| crystal | symmetry | functional | result |
|---|---|---|---|
| manganese nickel silicide Mn3Ni2Si | Fd-3m, no. 227 | ML-r²SCAN | minimum Drude plasma frequency over polarization directions 1.57 eV |
| protactinium titanium carbide PaTi30C31 | R-3, no. 148 | ML-r²SCAN | optical reflectivity R at 450 nm 45.9 % |
| Co-Pt-Ga compound CoPt6Ga | P4/mmm, no. 123 | ML-r²SCAN | density of states at the Fermi level 0.78 per eV per atom |
| Al(NO3)3·6H2O | C2/c | ML-r2SCAN+rVV10 shifted to the HSE06 gap | direct contribution to the absorption coefficient at 589 nm 0.0 per μm |